1. SrLaAsSe in #160: ML-hybrid DFT (HSE06) predicted energy gap 1.3 eV
2. Mg2RhH5 in #129: ML-hybrid DFT (HSE06) electronic contribution to the dielectric constant 6.3
3. melt-quenched amorphous 51.2Al2O3-30.4HfO2-8.8La2O3-9.6SrO (mol%): ML-DFT (r2SCAN) (remark: a learned potential made the glass) low-frequency dielectric constant 13
4. Lu3Fe7Co2 in R-3m, (10-14) surface: ML-DFT (r2SCAN) E_vac − EF 3.5 eV
5. orthorhombic ScAlN2(010) [wurtzite (10-10)] deposited on trigonal BaMg2As2(0001): ML-r²SCAN+rVV10 with HSE06 band edges VBO (ScAlN2 − BaMg2As2) -1.3 eV
6. interface of CdTe with CdTe0.875Se0.125 on a (001) HgTe substrate: ML-HSE06 + SOC (remark: this method failed a lab check) VBO (CdTe − CdSe0.125Te0.875) 0.0 eV
7. YAP (yttrium orthoaluminate), interstitial Cu (Cu_{i}): an ML model of the study of a defect (r²SCAN, against HSE06's band edges) (remark: further charges may be stable) formation energy of the defect with the Fermi level at mid-gap, under growth conditions that favour it 6.2 eV
8. YBe[AlO3(OH)](OH) in P21: ML-r²SCAN+rVV10 predicted energy gap 5.4 eV
9. melt-quenched amorphous Ge32As29Se39: ML-r²SCAN+D3 (remark: a learned potential made the glass) formation energy per atom 0.0 eV atom⁻¹
10. Pmmn CuTe(001) on Pnma MgB4(101): ML-r²SCAN+rVV10 with HSE06 band edges (remark: this method failed a lab check) barrier height ΦBn 1.0 eV
11. anti-CdI2-structured Nb2C(01−12)–Al3Sc(111) interface: ML-r²SCAN+rVV10 (remark: this method failed a lab check) separation work 3.1 J/m2
12. BaSrMn2InSnP4 in Pmmn: ML-DFT (r2SCAN) shear modulus G 29 GPa
13. Bi2PdCaO6 in #65: ML-r²SCAN+U predicted energy gap 0.0 eV
14. CsRbPbSn in #15: ML-DFT (r2SCAN) r2SCAN electronic dielectric constant 9
15. melt-quenched amorphous 52.8Ga2O3-35.8Ta2O5-11.3SnO2 (mol%): ML-DFT (r2SCAN) (remark: a learned potential made the glass) low-frequency dielectric constant 13
16. amorphous Ni64P26Ta10 oxide: ML-DFT (r2SCAN) (remark: a learned potential made the glass) low-frequency dielectric constant 10
17. tetragonal AgInTe2(001)/cubic GaAs(110) junction: ML-r²SCAN+rVV10 (remark: this method failed a lab check) ideal work of separation (W_sep) 0.6 J/m2
18. Tl2CeTe3 in #12: ML-r²SCAN+rVV10 hole effective mass mp* 0.9 m_e
19. Cu2HfSn(331) slab in #225: ML-DFT (r2SCAN) γ_surf 1.0 J/m2
20. aluminum, dilute-limit Te incorporation: ML-DFT (r2SCAN) dissolution energy from the elemental solute 1.8 eV
21. zinc phosphide in #206: ML-DFT (r2SCAN) (remark: without LO-TO splitting) highest phonon wavenumber at q = 0 (without LO–TO splitting) 336 cm^-1
22. Zn6Ni4Ag7Sn in Cccm, (110) surface: ML-DFT (r2SCAN) γ_surf 1.1 J/m2
23. Rh2AuSn2 in #127: ML-DFT (r2SCAN) unscreened plasma frequency 4.3 eV
24. HfRuGa in #189: ML-DFT (PBEsol) shear modulus G 85 GPa
25. a-Co59Hf24Ni17: ML-DFT (r2SCAN) (remark: a learned potential made the glass) formation energy per atom -0.1 eV atom⁻¹
26. melt-quenched amorphous Hf0.83Sc0.17O0.766N0.766: ML-r²SCAN+rVV10 (remark: a learned potential made the glass) Young's modulus 162 GPa
27. Mg3Ga2Se6 in #59: ML-r²SCAN+rVV10 (remark: without LO-TO splitting) highest phonon wavenumber at q = 0 (without LO–TO splitting) 336 cm^-1
28. Zn4Si in #12: ML-DFT (r2SCAN) shear modulus G 23 GPa
29. NbSbSi(210) slab in #62: ML-RPBE RPBE adsorption energy of Cl -1.2 eV
30. Cs2LiIrH6(0001) slab in #164: ML-DFT (r2SCAN) ionisation energy 3.5 eV
31. interface of BaTiO3 with PbTi0.75Zr0.25O3 on a (001) SrTiO3 substrate: an ML model of a dielectric-dependent hybrid + SOC (remark: this method failed a lab check) VBO (BaTiO3 − PbZr0.25Ti0.75O3) -0.8 eV
32. Y3PtSi3 in #12: ML-DFT (r2SCAN) compression modulus 106 GPa